Estimated by a model fitted to DFT

- monoclinic HfO$_2$, Y–N complex (Y$_{Hf}$–N$_{i}$): ML-HSE06 hybrid DFT pair binding energy (Fermi level at the conduction band minimum, > 0 is attractive) -0.35 eV
- GaInO$_4$Zn (space group P2/m, no. 10), defect pair of an O monovacancy and a vanadium interstitial, ordered alloy structure: ML-HSE06 hybrid DFT pair binding energy ((V$_{O}$–vanadium$_{i}$)$^{+4}$ from V$_{O}^{+2}$ + vanadium$_{i}^{+2}$, > 0 is attractive) -0.79 eV
- α-Al$_2$O$_3$ (space group R$\bar{3}$c, no. 167), P–N complex (P$_{O}$–N$_{i}$): surrogate HSE06 hybrid DFT pair binding energy ((P$_{O}$–N$_{i}$)$^{+1}$ from P$_{O}^{0}$ + N$_{i}^{+1}$, > 0 is attractive) 2.46 eV
- hexagonal La$_2$O$_3$ (space group P$\bar{3}$m1, no. 164), N–C complex (N$_{O}$–C$_{i}$): ML-estimated HSE06 hybrid DFT pair binding energy ((N$_{O}$–C$_{i}$)$^{-1}$ from N$_{O}^{-1}$ + C$_{i}^{0}$, > 0 is attractive) 1.02 eV
- 4H-CSi (space group P6$_3$mc, no. 186), Cl–Sc complex (Cl$_{C}$–Sc$_{Si}$): ML-estimated HSE06 hybrid DFT pair binding energy (Fermi level in the middle of the gap, > 0 is attractive) 2.28 eV
- HfSiO4 (space group I41/amd), In on Hf's site next to Lu on Hf's site: ML-estimated HSE06 hybrid DFT pair binding energy (Fermi level in the middle of the gap, > 0 is attractive) -0.33 eV
- GaP, Li–Ti complex (Li$_{Ga}$–Ti$_{Ga}$): ML-estimated HSE06 hybrid DFT pair binding energy (Fermi level at the conduction band minimum, > 0 is attractive) -0.21 eV
- β-Ga$_2$O$_3$ (space group C2/m, no. 12), Mo–Be complex (Mo$_{Ga}$–Be$_{i}$): ML-predicted HSE06 hybrid DFT pair binding energy (Fermi level at the host's own trapped hole's level, > 0 is attractive) -1.74 eV